ML-r2SCAN gives SrCa3Ga8Si8O32 (Cmce) an electronic contribution to the dielectric constant of 2.92.
ML-HSE06 predicts that Rh9Co3Cd2Ba4O24 (R-3, no. 148) has an electronic contribution to the dielectric constant of 5.66.
ML-r2SCAN gives Pr3O4I (Cmcm, no. 63) an electronic contribution to the dielectric constant of 4.16.
ML-PBEsol+U, on the structure from r²SCAN predicts that Co3(BO3)2 (P21212) has an electronic contribution to the dielectric constant of 3.96.
ML-r2SCAN gives Gd4Bi2O9 (I4/m) an electronic contribution to the dielectric constant of 4.51.
ML-r2SCAN gives TaSi15B8P8 (C2, no. 5) an electronic contribution to the dielectric constant of 12.3.
ML-r2SCAN gives Si19Te8 (R3c, no. 161) an optical dielectric constant calculated with r2SCAN of 13.2.
ML-r²SCAN+U+rVV10 and HSE06 gives TiAuF6 (P-1, no. 2) an electronic contribution to the dielectric constant of 2.84.
ML-r2SCAN predicts that SrSO4 (Aem2) has an optical dielectric constant calculated with r2SCAN of 2.49.
ML-HSE06 predicts that potassium iron(III) pyrophosphate (P21/c, no. 14) has an electronic contribution to the dielectric constant of 2.82.
ML-HSE06, on the structure from r²SCAN+rVV10 gives RbFrS (R-3m, no. 166) an ion-clamped dielectric constant from the HSE06 hybrid functional of 3.43.
ML-HSE06 predicts that SrNi2P2O8 (R-3, no. 148) has an electronic contribution to the dielectric constant of 3.10.
ML-r2SCAN predicts that Ga2GeS (Pna21, no. 33) has an optical dielectric constant calculated with r2SCAN of 11.2.
ML-r2SCAN gives C20H14F4N4O2 (P-1) an optical dielectric constant calculated with r2SCAN of 2.90.
ML-r²SCAN+rVV10 and HSE06 gives V2Fr4GeSe6S4 (P-1, no. 2) an electronic contribution to the dielectric constant of 4.45.
ML-r2SCAN predicts that Sn3Sr24CO32 (Pm-3m, no. 221) has an electronic contribution to the dielectric constant of 3.38.
ML-r²SCAN and r²SCAN+rVV10 predicts that RuAg2Cs2Br7 (P3112, no. 151) has an electronic contribution to the dielectric constant of 4.32.
ML-HSE06 predicts that B2FeSbO7 (Imma, no. 74) has an electronic contribution to the dielectric constant of 3.73.
ML-r2SCAN gives CsSiTe3 (Cc) an optical dielectric constant calculated with r2SCAN of 6.23.
ML-r2SCAN gives Ag2CaGeS4 (I222, no. 23) an electronic contribution to the dielectric constant of 6.39.
ML-r2SCAN gives Hf3Ca2O8 (C2/m, no. 12) an electronic contribution to the dielectric constant of 3.61.
ML-HSE06 predicts that Y2Mn2O7 (Fd-3m) has an electronic contribution to the dielectric constant of 6.07.
ML-r2SCAN gives Ga5Sc3Zn8O20 (P1, no. 1) an optical dielectric constant calculated with r2SCAN of 4.00.
ML-r²SCAN and r²SCAN+rVV10 predicts that GaBa2AgS4 (P21/c, no. 14) has an electronic contribution to the dielectric constant of 5.37.
ML-HSE06 predicts that K3V3SiNi2O13 (R3c, no. 161) has an electronic contribution to the dielectric constant of 3.23.
ML-HSE06 gives AgCs2I3 (Pnma, no. 62) an electronic contribution to the dielectric constant of 3.32.
ML-r2SCAN predicts that SnSr3RbCs6I15 (Pmc21, no. 26) has an electronic contribution to the dielectric constant of 3.27.
ML-r2SCAN gives Y3La3As2O12 (P21/c, no. 14) an optical dielectric constant calculated with r2SCAN of 4.28.
ML-r²SCAN and r²SCAN+rVV10 predicts that CaSrAs2O8 (P4/mcc, no. 124) has an electronic contribution to the dielectric constant of 3.01.
ML-HSE06 predicts that Bi3AlO7 (P-1, no. 2) has an electronic contribution to the dielectric constant of 5.85.
ML-r2SCAN gives FrAlN4H8 (P4/n, no. 85) an electronic contribution to the dielectric constant of 2.81.
ML-r²SCAN and r²SCAN+rVV10 predicts that PdSiO4 (C2/m, no. 12) has an electronic contribution to the dielectric constant of 5.49.